Estimated by a model fitted to DFT

With surrogate r²SCAN+rVV10, we obtain for the tetragonal RbAgO(110)/trigonal TiS2(0001) interface a work of interfacial separation of 0.51 J/m². Calculations on the cubic BaSnO3(100)/orthorhombic LaAsTe(001) interface with surrogate r²SCAN+rVV10 yield a work of interfacial separation of 1.82 J/m². Calculations on the cubic Laves phase YPt2(111)/rutile-type IrO2(101) interface with surrogate r²SCAN+rVV10 yield a work of interfacial separation of 4.39 J/m². With surrogate r²SCAN+rVV10, we obtain for the monoclinic V2O5(001)/trigonal Ac2O3(01-11) interface a work of interfacial separation of 1.56 J/m². With surrogate r²SCAN+rVV10, we obtain for the PbFCl-type LaSF(101)/tetragonal AlInAs2(100) [zincblende (110)] interface a work of interfacial separation of 0.99 J/m². Calculations on IrO2(110) (rutile type) covered by TiN(001) with surrogate r²SCAN+rVV10 (remark: this method has passed no lab check, and failed one on pairs that react) yield a work of separation (WoS) of 3.13 J/m². With surrogate r²SCAN+rVV10, we obtain for SiC(11−20) (4H structure) covered by Os(0001) (remark: this method failed its lab check) a work of separation (WoS) of 4.22 J/m². With surrogate r²SCAN+rVV10, we obtain for the cubic YB12(100)/body-centered cubic Nb(110) interface a work of interfacial separation of 4.8 J/m². Calculations on the body-centered cubic Li(100)/B2 TmTl(100) interface with surrogate r²SCAN+rVV10 yield a work of interfacial separation of 1.74 J/m². With surrogate r²SCAN+rVV10, we obtain for the hexagonal Ti2GaC(0001)/tetragonal Sr2Nb5O9(001) interface a work of interfacial separation of 2.52 J/m². With surrogate r²SCAN+rVV10, we obtain for the trigonal Si3N4(10-10)/cubic ZrOS(110) interface a work of interfacial separation of 2.33 J/m². Calculations on the tetragonal FeNi(101)/D019 Ti3Al(0001) interface with surrogate r²SCAN+rVV10 yield a work of interfacial separation of 4.36 J/m². Calculations on the tetragonal Ba2Nb5O9(001)/tetragonal Ga2AsP(100) [zincblende (110)] interface with surrogate r²SCAN+rVV10 (remark: this method failed a lab check: work of separation) yield a work of interfacial separation of 0.87 J/m². With surrogate r²SCAN+rVV10, we obtain for the orthorhombic ZrSi(010)/hexagonal Zr5Al3C(10-10) interface a work of interfacial separation of 3.21 J/m². With surrogate r²SCAN+rVV10, we obtain for P31c Ge3N4(10-10) on R-3m CuAlO2(01-12) a work of interfacial separation of 1.39 J/m². With surrogate r²SCAN+rVV10, we obtain for I4/mcm Mo5Ge3(100) on R-3c AlF3(01-12) (remark: this method failed a lab check: work of separation) a work of interfacial separation of 0.67 J/m². Calculations on the hexagonal Ti(10-11)/α-W(111) interface with surrogate r²SCAN+rVV10 yield a work of interfacial separation of 5.61 J/m². With surrogate r²SCAN+rVV10, we obtain for the CrB-type NiB(111)/tetragonal BiOBr(001) interface (remark: this method failed a lab check: work of separation) a work of interfacial separation of 0.31 J/m². Calculations on the orthorhombic SiS2(010)/orthorhombic CuSbS2(001) interface with surrogate r²SCAN+rVV10 yield a work of interfacial separation of 0.27 J/m². With surrogate r²SCAN+rVV10, we obtain for the cubic ZnTe(111)A/corundum-type Mg4Nb2O9(0001) interface a work of interfacial separation of 0.58 J/m². With surrogate r²SCAN+rVV10, we obtain for the hexagonal Hf(0001)/tetragonal Ir3Si(001) interface a work of interfacial separation of 6.23 J/m². Calculations on P63/mmc Tb(10-10) on C2/c SrAl4O7(100) with surrogate r²SCAN+rVV10 (remark: this method failed a lab check: work of separation) yield a work of interfacial separation of 1.63 J/m². With surrogate r²SCAN+rVV10, we obtain for the bct In(110)/tetragonal CdSnAs2(100) interface (remark: this method failed a lab check: work of separation) a work of interfacial separation of 0.86 J/m². Calculations on the cubic NbC(100)/cubic Yb(110) interface with surrogate r²SCAN+rVV10 yield a work of interfacial separation of 1.65 J/m². With surrogate r²SCAN+rVV10, we obtain for the orthorhombic PdS2(001)/tetragonal ZnGeAs2(100) interface a work of interfacial separation of 0.38 J/m². Calculations on R-3m Ca2PI(10-14) on Pnma ThS2(100) with surrogate r²SCAN+rVV10 yield a work of interfacial separation of 0.55 J/m². Calculations on the trigonal Ag2F(10-10)/tetragonal TaTe4(100) interface with surrogate r²SCAN+rVV10 yield a work of interfacial separation of 0.76 J/m². Calculations on the L12 NbRh3(100)/cubic TbHg(111) interface with surrogate r²SCAN+rVV10 yield a work of interfacial separation of 3.59 J/m². Calculations on the hexagonal NdGa2(0001)/orthorhombic V2B3(010) interface with surrogate r²SCAN+rVV10 yield a work of interfacial separation of 3.53 J/m². With surrogate r²SCAN+rVV10, we obtain for the cubic TbHg(110)/cubic TiC(100) interface a work of interfacial separation of 2.34 J/m². With surrogate r²SCAN+rVV10, we obtain for the cubic TaN(100)/hexagonal C(0001) interface a work of interfacial separation of 0.54 J/m². With surrogate r²SCAN+rVV10, we obtain for Pm-3m HfRu(110) on Pm-3n W(100) a work of interfacial separation of 4.96 J/m².